Approximate values from a learned model (not calculations)

Calculations on Fe₄N(110) grown on Ti₅Al₂C₃(0001) with ML-r2SCAN+rVV10 (remark: this method failed a lab check) yield a W_sep of 4.3 J m-2.
Calculations on V₂B₃(010) grown on TbVO₄(100) with ML-r2SCAN+rVV10 (remark: this method failed a lab check) yield a W_sep of 2.0 J m-2.
With ML-r2SCAN+rVV10, we obtain for Fm-3m Al(111) on Pm-3m SrTiO3(110) (remark: this method failed a lab check) a W_sep of 1.3 J m-2.
Calculations on TaTe₄(100) grown on Cu₂SnTe₃(121) with ML-r2SCAN+rVV10 (remark: this method failed a lab check) yield a W_sep of 0.4 J m-2.
With ML-r2SCAN+rVV10, we obtain for Fm-3m MgO(100) on P63/mmc Ti2AlC(0001) (remark: this method failed a lab check) a W_sep of 1.5 J m-2.
With ML-r2SCAN+rVV10, we obtain for Im-3m Li(100) on P63mc ZnO(10-10) (remark: this method failed a lab check) a W_sep of 2.0 J m-2.
Calculations on SrCO₃(001) grown on Au(110), fit 4 with ML-r2SCAN+rVV10 (remark: this method failed a lab check) yield a W_sep of 0.7 J m-2.
Calculations on HoAs(100) grown on hexagonal MoTe₂(0001) with ML-r2SCAN+rVV10 (remark: this method failed a lab check) yield a W_sep of 0.4 J m-2.
Calculations on Ge(110) grown on TaB₂(101̄2) with ML-r2SCAN+rVV10 (remark: this method failed a lab check) yield a W_sep of 2.8 J m-2.
Calculations on CdP₂(100) grown on orthorhombic BiVO₄(010) with ML-r2SCAN+rVV10 (remark: this method failed a lab check) yield a W_sep of 0.6 J m-2.
Calculations on P21/m MoTe2(001) on Imm2 Cu2GeTe3(010) with ML-r2SCAN+rVV10 (remark: this method failed a lab check) yield a W_sep of 0.2 J m-2.
With ML-r2SCAN+rVV10, we obtain for TaBO₄(100) grown on V₂O₅(001) (remark: this method failed a lab check) a W_sep of 0.4 J m-2.
With ML-r2SCAN+rVV10, we obtain for Fdd2 Ag2O3(010) on R-3m Pt2Te3(0001) (remark: this method failed a lab check) a W_sep of 1.5 J m-2.
With ML-r2SCAN+rVV10, we obtain for Al(111) grown on HfB₂(0001) (remark: this method failed a lab check) a W_sep of 4.0 J m-2.
Calculations on KCl(100) grown on YRh₂(100) with ML-r2SCAN+rVV10 (remark: this method failed a lab check) yield a W_sep of 0.8 J m-2.
Calculations on NiSi₂(110) grown on LiC(101) with ML-r2SCAN+rVV10 (remark: this method failed a lab check) yield a W_sep of 0.6 J m-2.
Calculations on AuSn(101̄0) grown on CrSi₂(101̄0) with ML-r2SCAN+rVV10 (remark: this method failed a lab check) yield a W_sep of 2.2 J m-2.
With ML-r2SCAN+rVV10, we obtain for LaBi(100) grown on cubic HfO₂(110) (remark: this method failed a lab check) a W_sep of 1.0 J m-2.
With ML-r2SCAN+rVV10, we obtain for Fm-3m Al(100) on R-3m Bi2Te2Se(0001) (remark: this method failed a lab check) a W_sep of 0.4 J m-2.
With ML-r2SCAN+rVV10, we obtain for δ-NbN(100) grown on In₂Ge₂O₇(010) (remark: this method failed a lab check) a W_sep of 2.0 J m-2.
With ML-r2SCAN+rVV10, we obtain for Li₃PO₄(100) grown on Cu₂HgSiSe₄(110) (remark: this method failed a lab check) a W_sep of 0.3 J m-2.
Calculations on Fm-3m KF(100) on P63/mmc InGaO3(0001) with ML-r2SCAN+rVV10 (remark: this method failed a lab check) yield a W_sep of 0.4 J m-2.
With ML-r2SCAN+rVV10, we obtain for Bi(0001) grown on monoclinic MoO₂(100), fit 2 (remark: this method failed a lab check) a W_sep of 0.5 J m-2.
With ML-r2SCAN+rVV10, we obtain for hexagonal GaN(112̄0) grown on NbSe₂(0001) (remark: this method failed a lab check) a W_sep of 0.5 J m-2.